## ZrRh3(100) on top of ZnSnP2(110)
ML-r2SCAN+rVV10 with HSE06 band edges results
remark: this method failed a lab check
E_c − E_F at the interface: 0.9 eV

## Cu5NiAsS10 (#121)
ML-r2SCAN+D4 results
incompressibility: 77 GPa

## Nb7B2 (#139), B vacancy (V_B) diffusion, path: the easiest
ML-r2SCAN on a learned potential's paths results
activation barrier for hopping: 2.3 eV

## ZnO/Al0.9375Ga0.0625N on In0.125Al0.875N(0001)
ML-HSE06 + spin-orbit coupling results
remark: this method failed a lab check
conduction band offset (Al0.9375Ga0.0625N relative to ZnO): 1.6 eV

## Te3Ge2Sb4 (C2/c), at 300 K
ML-r2SCAN+rVV10 results
isotopically pure κ_ph: 1.4 W/(m·K)

## LaTi2Co2 (#139)
ML-r2SCAN results
Drude plasma energy ħΩ_p: 3.6 eV

## Cs3(B12H12)Cl (#166)
ML-r2SCAN results
high-frequency dielectric constant ε_∞: 2.8

## ScAl6InO12 (#2), neutral O-site vacancy (V_O), O-rich
ML-r2SCAN results
formation energy E_f: 5.5 eV